Predictions of a model fitted to DFT for materials that may not exist (not calculations)

Task: estimate the ML-r²SCAN with HSE06 band edges result for Ce on Lu's site in Lu2ZrO5 (space group Cmcm) (remark: further charges may be stable).
Answer: charge-state transition level (+/0) referenced to the VBM 3.51 eV

Q: What does ML-r²SCAN+rVV10 with HSE06 band edges give for a gallium-on-magnesium substitution in zinc-blende magnesium telluride (remark: further charges may be stable)?
A: The charge-state transition level (+/0) referenced to the VBM is 2.32 eV.